## amorphous Hf84Si16 oxynitride with 42% N
ML-r²SCAN+rVV10 results
remark: a learned potential made the glass
Young's modulus: 159 GPa